# Properties predicted by machine learning (not calculations)

| compound | symmetry | method | result |
|---|---|---|---|
| rhombohedral Mg3MnO4 | R-3m | ML-HSE06 hybrid DFT | ε_∞ 3.33 |
| Mo3SiF7 | Cm | ML-HSE06 hybrid DFT | ε_∞ 3.28 |
| Pb2VO(SeO3)3 | P21/c | ML-HSE06 hybrid DFT | ε_∞ 3.94 |
| K2S2 | P-62m | ML-HSE06 hybrid DFT | ε_∞ 2.92 |
| rhombohedral Ba3ScAlO6 | R-3c | ML-HSE06 hybrid DFT | ε_∞ 3.77 |
| rhombohedral ScAsO3 | R3m | ML-r2SCAN meta-GGA | ε_∞ 3.70 |
| K3Al5N2O14 | Cc | ML-r2SCAN meta-GGA | high-frequency dielectric constant ε_∞ (r2SCAN) 2.31 |
| tetragonal BaCaHg3Ge2S8 | I-42m | ML-r2SCAN meta-GGA | high-frequency dielectric constant ε_∞ (r2SCAN) 6.10 |
| monoclinic Be4AsH3C4O12 | C2/c | ML-r²SCAN and r²SCAN+rVV10 | ε_∞ 2.52 |
| Tl3NbF6 | C2/m | ML-r²SCAN+U and HSE06 | ε_∞ 3.35 |
| trigonal ScBeAsS | P3m1 | ML-r²SCAN and r²SCAN+rVV10 | ε_∞ 9.6 |
| Rb2Ta4O11 | R-3c | ML-HSE06 hybrid DFT | ε_∞ 4.31 |
| tetragonal Pb2TiO4 | P42/mbc | ML-r²SCANh | ε_∞ 5.50 |
| monoclinic In3AgP2SeS | P21 | ML-r²SCAN and r²SCAN+rVV10 | ε_∞ 8.4 |
| monoclinic Sr2SnTe4S5 | P21/c | ML-HSE06 hybrid DFT | ε_∞ 9.3 |
| hexagonal SrPdO3 | P63mc | ML-HSE06 hybrid DFT | ε_∞ 4.87 |
| K2Np3O8(SeO3)2 | P-1 | ML-HSE06 hybrid DFT | ε_∞ 3.18 |
| C3H6CdO6 | C2/c | ML-r2SCAN meta-GGA | high-frequency dielectric constant ε_∞ (r2SCAN) 2.50 |
| hexagonal Ba3SnCl3F6 | P63/m | ML-HSE06 hybrid DFT | ε_∞ 2.85 |
| monoclinic Y3Be6Nb3Hg2O20 | C2/c | ML-HSE06 hybrid DFT | ε_∞ 4.24 |
| tetragonal Sr4MnTe5 | I-4 | ML-r²SCAN+rVV10 and HSE06 | ε_∞ 4.76 |
| tetragonal ZnWSe4 | I-4 | ML-r2SCAN meta-GGA | high-frequency dielectric constant ε_∞ (r2SCAN) 7.90 |
| tetragonal PtAlNbO6 | P42nm | ML-HSE06 hybrid DFT | ε_∞ 5.43 |
| triclinic Mg23ON15H | P1 | ML-r²SCAN and HSE06 | ε_∞ 4.66 |
| orthorhombic Ca7Sc2O10 | Cmcm | ML-HSE06 hybrid DFT | ε_∞ 3.46 |
| Ba3SiO4Br2 | P-1 | ML-r2SCAN meta-GGA | ε_∞ 3.18 |
| tetragonal Zn3BeSe4 | I-42m | ML-HSE06 hybrid DFT | ε_∞ 5.98 |
| monoclinic TaSb3S2O6F4 | P21/c | ML-HSE06, on the structure from r²SCAN | HSE06 electronic dielectric constant 3.55 |
| orthorhombic NaZn15Sn14As7P22 | Pmmn | ML-r2SCAN meta-GGA | high-frequency dielectric constant ε_∞ (r2SCAN) 11.6 |
| Ga3CrTe6 | P31m | ML-HSE06 hybrid DFT | ε_∞ 10.5 |
| rhombohedral TiCoSn2Bi2O10 | R-3m | ML-r²SCAN+U and HSE06 | ε_∞ 5.29 |
| monoclinic Y7TiZn7N9O14 | C2/m | ML-HSE06 hybrid DFT | ε_∞ 4.47 |